Estimates, from a fitted model

Table. ML-estimated Young's modulus [GPa].
Mn2Bi3 is 44
La0.2Ho2.8NbO7 is 200
KCo0.95Mn0.05PO4 is 63
Cs2Cr2O7 is 20
Ce6Cr2N6H is 170
BaCd is 34
Ga6V4C7N3 is 290
Sm0.02Pr1.98O3 is 130